Sb2Te5 (C2/c)
functional: ML-DFT-r2SCAN
ion-clamped dielectric constant: 20